Predictions of a model fitted to DFT for materials that may not exist (not simulated directly)

Calculations on Sr2MnSnO6 (Fm-3m) with ML-r2SCAN+U and HSE06 yield a static relative permittivity of 25.3. With ML-r²SCAN, we obtain for K₂ZrCl₆O₁₈ (R-3, no. 148) a static relative permittivity of 7.3. With ML-HSE06, we obtain for the Hf₂NdF₁₁ (310) surface (Ibam, no. 72) (from the bulk band edges) (remark: 4f levels left out) an ionization potential (IP) of 11.69 eV. With ML-r2SCAN+rVV10, we obtain for HfW₂(110)/Cu(110), lattice match 3 (remark: this method failed a lab check) an interfacial work of separation of 4.34 J/m². With ML-r2SCAN+rVV10, we obtain for Ta₂O₅-La₂O₃-GeO₂-TiO₂ glass (molar ratio 29.7:26.6:25:18.8) (remark: a learned potential made the glass) an elastic modulus of 86 GPa. Calculations on P-3m1 La2O2Se(01-11) on Pnnm FeAs2(001) with ML-r2SCAN+rVV10 with HSE06 band edges yield an E_v(La₂O₂Se) - E_v(FeAs₂) of -1.08 eV. Calculations on S₅₀As₂₉Se₁₅Ga₆ glass with ML-HSE06 (remark: a learned potential made the glass) yield a predicted band gap (tail states excluded) of 2.37 eV. Calculations on SrThP₂O₈ (C2/c, no. 15) with ML-r²SCAN (remark: without LO-TO splitting) yield a highest-frequency Γ mode without LO–TO splitting of 1123 cm^-1.